Estimates for ideal, clean interfaces

formula  method  remark  work of interfacial separation [J m⁻²]
I41md NbAs(001) on R-3m RbHoO2(10-11)  surrogate r2SCAN+rVV10  this method failed a lab check: work of separation  1.4
Pm-3m YPt3(110) on Pca21 PtGeSe(010)  surrogate r2SCAN+rVV10  this method failed a lab check: work of separation  2.3
film of Ti₂AlC(0001) (P6₃/mmc) on vanadium pentoxide (001) (P2₁/m)  surrogate r2SCAN+rVV10  this method failed a lab check: work of separation  4.9
film of Pt₂Si₃(0001) (P6₃/mmc) on Ca₅P₃O₁₂F(112̄0) (P6₃/m)  surrogate r2SCAN+rVV10  this method failed a lab check: work of separation  0.9
film of LaRh₂(100) (Fd3̄m) on Hf₅Si₃(101̄0) (P6₃/mcm)  surrogate r2SCAN+rVV10  -  3.9
film of copper(111) (Fm3̄m) on gold(I) iodide (001) (P4₂/ncm)  surrogate r2SCAN+rVV10  this method failed a lab check: work of separation  0.6
film of trinickel boride (010) (Pnma) on zinc germanium nitride (100) (Pna2₁)  surrogate r2SCAN+rVV10  this method failed a lab check: work of separation  2.9
film of TiW(100) (Fd3̄m) [bcc (100)] on V₃S(110) (I4̄2m)  surrogate r2SCAN+rVV10  -  4.8
R-3m Y2C(10-14) on Ima2 Ca2Ga2O5(110)  surrogate r2SCAN+rVV10  this method failed a lab check: work of separation  2
P63/m AcCl3(10-10) on P-31m CaSb2O6(11-20)  surrogate r2SCAN+rVV10  -  0.8
film of lanthanum hexaboride (111) (Pm3̄m) on zinc chloride (110) (Pna2₁)  surrogate r2SCAN+rVV10  this method failed a lab check: work of separation  0.7
film of LuMg(100) (Pm3̄m) on strontium orthotitanate (001) (I4/mmm)  surrogate r2SCAN+rVV10  this method failed a lab check: work of separation  2.5